Machine-learning estimates, not calculations

Crystal	Theory	Remark	Interfacial work of separation [J m⁻²]
MnSb(10-10)/ZrRh3(110)	ML-estimated r2SCAN+rVV10	-	3.4
Fm-3m NaCl(100) on Ima2 Ba2In2O5(100)	ML-estimated r2SCAN+rVV10	-	0.4
R3m Ga3PO7(11-20) on P212121 Ag2GeO3(001)	ML-estimated r2SCAN+rVV10	-	2
Rh(100)/monoclinic Ga2O3(100)	ML-estimated r2SCAN+rVV10	this method failed a lab check: work of separation	1.2
Mo5Ge3(110)/HoN(100)	ML-estimated r2SCAN+rVV10	this method failed a lab check: work of separation	2.5
NdGa2(0001)/Ag2BaS2(0001)	ML-estimated r2SCAN+rVV10	this method failed a lab check: work of separation	1.9
Hf(0001) on TiO2(101) (rutile structure)	ML-estimated r2SCAN+rVV10	this method failed a lab check: a work of adhesion's change between two substrates	3
Fm-3m Pd(110) on P-3m1 PtSe2(0001)	ML-estimated r2SCAN+rVV10	-	1.7
ScGe(010)/Hf5Ge3(10-10)	ML-estimated r2SCAN+rVV10	-	2.8
Zr2Si(101)/BaCu4S3(010)	ML-estimated r2SCAN+rVV10	this method failed a lab check: work of separation	1.8
RhSi(111)/Sb(0001)	ML-estimated r2SCAN+rVV10	-	1.7
film of Mg(0001) on orthorhombic perovskite-structured LaInO3(001)	ML-estimated r2SCAN+rVV10	this method failed a lab check: a work of adhesion's change between two substrates	2.2